ML estimates (not calculations).

Zr4C2AsS [P42nm]
functional: ML-r²SCAN
α$_{s}$ (opaque sample): 51.1 %

IrIn2 [C2/c]
functional: ML-r²SCAN
α$_{s}$ (opaque sample): 48.0 %

orthorhombic AlInAuCa [Amm2]
functional: ML-r²SCAN
α$_{s}$ (opaque sample): 40.7 %

orthorhombic Ta$_{3}$CuPRu$_{2}$Rh [Amm2]
functional: ML-r²SCAN
α$_{s}$ (opaque sample): 43.3 %